Machine-learning estimates, not calculations

We ran ML-HSE06 on Mg on Ga's site next to interstitial Cu in β-Ga2O3 and found that its binding energy (positive if they attract) (Fermi level at the host's own trapped hole's level) is 0.44 eV.

We ran surrogate HSE06 on the Cu_i-Li_i complex in silicon and found that its complex binding energy, Cu_i(+1) + Li_i(+1) → Cu_i–Li_i(+2) is -0.23 eV.

When Al on Si's site next to Te on N's site in β-Si3N4 is calculated with ML-estimated HSE06, the binding energy (positive if they attract) (Fermi level at the conduction band's bottom) is -0.21 eV.

When Hf on Si's site next to S on O's site in low quartz (SiO2) is calculated with ML-HSE06, the E_B (neutral) is 0.08 eV.